Every entry in this file is a machine-learned estimate of what the listed functional would return, not a calculated or measured result. Some random noise has been added.

The short answer is that the estimated HSE06 pairing energy (isolated neutral defects minus neutral pair, positive if bound) for interstitial B directly beside Fe occupying one Ge site in SiGe (F-43m) is 2.5 eV.
Estimated HSE06 puts the defect-pair binding energy (all species neutral, positive for attraction) for Mn on a host lattice site and one In atom in place of a host Si atom on neighbouring sites in Si at 0.2 eV.
The estimated HSE06 functional places the neutral-state binding energy for a defect pair in SiGe with a single Pt interstitial next to one Au atom in place of a host Si atom at 1.4 eV.
For the Si vacancy adjacent to an extra vanadium atom between lattice sites in SiGe, ordered as zinc blende (the real alloy is random), the estimated HSE06 pairing energy (isolated neutral defects minus neutral pair, positive if bound) is 2.82 eV.
With estimated HSE06, the pair stabilization energy (energy saved by combining two neutral defects into a neutral complex) for a defect pair in Si (Fd-3m) with Cu on the Si sublattice next to substitutional Mn on the Si site is about 0.9 eV.
